C2/c LaNbO4(010) on I-4 Cu2ZnSnS4(100) by ML-r2SCAN+rVV10 with HSE06 band edges => valence offset (film less substrate) -2.23 eV